formula  symmetry  system  functional  remark  result
Cr3La4O10  Im-3m  -  ML-HSE06  -  predicted energy gap 0.00 eV
Ga0.25Al0.75As–Ge heterointerface, pseudomorphic on Si(001)  -  -  ML-HSE06 + spin-orbit coupling  this method failed a lab check  VBM of Al0.75Ga0.25As relative to Ge -1.07 eV
NbLi3O3  P63/mmc  (0001)-oriented surface  ML-r²SCAN  -  surface energy σ 0.69 J m⁻²
non-crystalline 80.4TiO2·11.7Nb2O5·7.8HfO2  -  -  ML-r²SCAN with HSE06's shift  a learned potential made the glass; this method failed a lab check  predicted Tauc-plot optical bandgap 4.05 eV
AgNi3 contact to ZnO(0001)  -  -  ML-r²SCAN with HSE06 band edges  this method failed a lab check  Ec − EF at the interface 0.22 eV
Na(110) coating on CeO2(111) (fluorite structure)  -  -  ML-r²SCAN+rVV10  this method failed a lab check  work of separation (WoS) 1.17 J m⁻²
TiTc2Te  Fm-3m  (111) surface  ML-optB86b-vdW  -  surface energy σ 2.06 J m⁻²
In2LaCa3Si2  Amm2  (010)-oriented surface  ML-r²SCAN  -  surface energy σ 0.75 J m⁻²
SrHf0.5Zr0.5O3–PbTi0.25Hf0.75O3 heterointerface, pseudomorphic on PrScO3(001)  -  -  an ML model of a dielectric-dependent hybrid + spin-orbit coupling  this method failed a lab check  VBM of SrZr0.5Hf0.5O3 relative to PbHf0.75Ti0.25O3 -1.37 eV
Ru  P63/mmc  isolated W impurity  ML-r²SCAN  -  solution energy relative to the elemental solute -0.19 eV
Zn2SbBr  I-42d  -  ML-HSE06  -  predicted energy gap 1.84 eV
amorphous Cu24Y23Zr39Co14  -  -  ML-r²SCAN  a learned potential made the glass  formation energy E_f 0.00 eV/atom
ZrScCoO5  I4/m  -  ML-r²SCAN+U  -  average electron effective mass 3.5 m₀
Ruddlesden–Popper Sn2Sr3O7  Cmc21  -  ML-r²SCAN  -  electronic part of the relative permittivity (εel) 3.73
LiBa2TcBr6  P-3m1  -  ML-r²SCAN  -  predicted energy gap 1.42 eV
TaSc4Sr5CO3  C2  -  ML-HSE06  -  predicted energy gap 0.00 eV
amorphous Si69B18Al13 oxide  -  -  ML-r²SCAN+rVV10  a learned potential made the glass  Young's modulus (Y) 60 GPa
Ta2SrF12  P-1  (101)-oriented surface  ML-r²SCAN+D4  -  surface energy σ 0.23 J m⁻²
crystalline Au3Cu deposited on HfO2, with 4.5 O/nm² at the interface  -  -  ML-r²SCAN  a learned potential made the glass  unrelaxed Wad 2.52 J m⁻²
As2O5  C2/c  O migration by the vacancy mechanism, charge: -2, path: the easiest  ML-r²SCAN on a learned potential's paths  -  migration energy 1.25 eV
ScMg2LaSi2  P-1  -  ML-r²SCAN  without LO-TO splitting  ω_max(Γ) 345 cm-1
C10H11BrO3  Cc  -  ML-r²SCAN+rVV10  -  hole effective mass 9.4 m₀
non-crystalline Ge28Sb9Te35Se28  -  -  ML-r²SCAN+rVV10  a learned potential made the glass  mass per unit volume 5.09 g cm⁻³
RhTa5Sb2  I4/mcm  neutral Ta vacancy (V_Ta), under tantalum-rich conditions  ML-LDA  -  formation enthalpy 1.09 eV
In4HfSi4Ge3N4  P4/nmm  -  ML-HSE06  -  predicted energy gap 0.00 eV
β-AlGaO3–β-In0.25Al0.75GaO3 heterointerface, pseudomorphic on β-Al0.75In0.5Ga0.75O3(001)  -  -  an ML model of a dielectric-dependent hybrid + spin-orbit coupling  this method failed a lab check  CBM of β-Al0.75In0.25GaO3 relative to β-AlGaO3 -0.41 eV
Ga6TeAg3  P21/m  (10-2)-oriented surface  ML-r²SCAN  -  WF 4.25 eV
I41/a SrZnF4(101) on P21/c As2Se3(010)  -  -  ML-r²SCAN+rVV10  this method failed a lab check  work of interfacial separation 0.42 J m⁻²
Ba2P2TeO9  P-1  Br on O's site  ML-HSE06  further charges may be stable  (0/+) defect level above the top of the valence band 3.33 eV
Pt3Sn(111)/ML phosphorene contact  -  -  ML-r²SCAN+rVV10  -  work per unit area to rigidly separate the interface 2.09 J m⁻²
Sc6N5S  C2/m  (131) surface  ML-r²SCAN+rVV10  -  WF 2.50 eV
Ba2In2O5(100) with a TiAlN2(001) [rock salt (100)] overlayer  -  -  ML-r²SCAN+rVV10 with HSE06 band edges  this method failed a lab check  Ec − EF at the interface 0.19 eV